Estimated by a model fitted to DFT

estimated r2SCAN+rVV10 run on HgPo (110) [Fm3̄m]/Sr₂GeSe₄ (100) [Ama2] interface (remark: this method failed a lab check: work of separation) finished: work per unit area to separate the interface into two free surfaces = 0.68 J m-2
estimated r2SCAN+rVV10 run on TiN (001) coating on Ta-terminated TaB₂ (0001) (remark: this method has passed no lab check, and failed one on pairs that react) finished: reversible work per unit area to separate the interface into two free surfaces = 2.78 J m-2
estimated r2SCAN+rVV10 run on Ca (111) coating on PtSi (111) (remark: this method has passed no lab check, and failed one on pairs that react) finished: reversible work per unit area to separate the interface into two free surfaces = 2.65 J m-2
estimated r2SCAN+rVV10 run on Ca₃SnO (110) [Pm3̄m]/TlI (010) [Cmcm] interface finished: work per unit area to separate the interface into two free surfaces = 0.68 J m-2
estimated r2SCAN+rVV10 run on Te (101̄0) [P3₁21]/KrF₂ (112) [I4/mmm] interface finished: work per unit area to separate the interface into two free surfaces = 0.85 J m-2
estimated r2SCAN+rVV10 run on P4/mmm FePt(001) on I41/amd TiO2(101) (remark: this method failed a lab check: work of separation) finished: work per unit area to separate the interface into two free surfaces = 1.8 J m-2
estimated r2SCAN+rVV10 run on B₁₃C₂ (011̄2) [R3̄m]/Al₆Ge₅ (101̄1) [R3̄c] interface (remark: this method failed a lab check: work of separation) finished: work per unit area to separate the interface into two free surfaces = 3 J m-2
estimated r2SCAN+rVV10 run on Im-3m Fe(110) on P63/mmc PtSn(10-10) finished: work per unit area to separate the interface into two free surfaces = 2.67 J m-2